A fitted model's guesses for possibly hypothetical materials (not first-principles results)

Au (111)/Bi₂Se₃ (0001) interface
functional: ML-r2SCAN+rVV10 with HSE06 band edges
remark: this method failed a lab check
Schottky barrier Φ_n: -0.81 eV

Li₂₄Cd₃Ge₃O₂₉ [P-1, no. 2]
functional: ML-r2SCAN+rVV10
estimated bandgap: 2.74 eV

Cs2Rb3Mn5As5 [P21], at 300 K
functional: ML-r2SCAN+rVV10
κ_lat without phonon-isotope scattering: 1.15 W/mK

amorphous SiO2/HfO2 with an oxide layer of 50% Ag and 50% Zr
functional: ML-DFT-r2SCAN
remark: a learned potential made the glass; this method failed a lab check; the HfO2 is largely crystalline
gate threshold voltage shift: -0.677 V